Estimates, from a fitted model

# ML-estimated band gap energy [eV]; ML-estimated Vickers hardness H_V [GPa]
InS₀.₉₉Se₀.₀₁ is 1.88 1.82
Li₂ReH₉ is 5.00 1.75
Hg₀.₇₉Cd₀.₂₁Te is 0.11 0.410
InBi₂Se₄I is 1.09 0.92
EuAs₂Se₂ is 1.20 1.90
K₆SCl₄ is 4.13 0.359
Ca5Nb4O15 is 4.06 6.5
LiTmS₂ is 3.63 2.64
La₃MoGeS₇ is 1.88 4.02
CaHf₀.₉₆Zr₀.₀₄N₂ (R3̄m) is 1.92 15.2
KGaTe₂ is 1.65 1.04
CuInSe₁.₉₄S₀.₀₆ is 0.99 2.21
Zn0.7Ca0.3O is 3.79 4.62
GaO is 3.39 5.0
Sr7Zn6Se9S4 is 2.77 2.36
Ca2Mn2(SeO5)3 is 2.30 4.67
Ba2As1.29Sb0.71S5 is 1.90 1.20
Co₀.₉₆Mn₀.₀₄C₂O₂ is 2.94 4.75
Lu₀.₂₈Nd₀.₇₂AsO₄ is 5.28 5.9
TlK₀.₄Na₇.₆La₂₁O₃₆ is 4.49 5.8
Nd4S3O4 is 2.65 5.5
Nb₄S₆GaSe₂ is 0.15 4.99
Sc₀.₀₃Y₀.₉₇N is 1.76 15.2
CsTi₂BiO₆ is 3.20 5.3